Machine-learning estimates for known or invented materials (not first-principles results)

Q: What does ML-r²SCAN give for a neutral Si vacancy defect (VSi) in hexagonal TaReSi (space group P-62m) (Si-rich)?
A: The formation enthalpy is 2.6 eV.

Task: estimate the ML-r²SCAN result for a neutral O vacancy in Sr3Ti2O7 (space group Cmc21) (O-rich).
Answer: formation enthalpy 5.3 eV